- tetragonal BeHgP4Si2 (I-4), point defect Ge_{Si}: an ML model of the study of a defect (r2SCAN, against HSE06's band edges) (remark: further charges may be stable) defect formation energy at mid-gap under the most favorable growth conditions 0.1 eV
- trigonal As2CaO6 (P-31m), point defect Cl_{O}, optimal growth conditions for forming the defect: ML-r2SCAN with HSE06 band edges (remark: further charges may be stable) formation energy ΔEf with the Fermi level at the center of the bandgap 2.1 eV
- KCl(110) covered by CsBr(110): ML-r2SCAN+rVV10 with HSE06 band edges VBO (CsBr relative to KCl) 1.0 eV
- monoclinic RuW4(010) slab (C2/m): ML-r2SCAN work function φ 4.8 eV